Values estimated by a neural network for possibly hypothetical materials.

Task: estimate the ML-r²SCAN+rVV10 with HSE06 band edges result for cubic LiBr(110) on top of cubic RbI(100).
Answer: valence band lineup (film measured from the substrate) -0.72 eV

Q: What does ML-r²SCAN and r²SCAN+rVV10 give for LiTl₂AgTe₂ (P1̄, No. 2)?
A: The εs is 29.8.